Ti$_2$Rh$_2$AlSb (I$\bar{4}$2d, #122)
functional: ML-r2SCAN shifted to the HSE06 gap
refractive index at 589 nm (along c): 5.9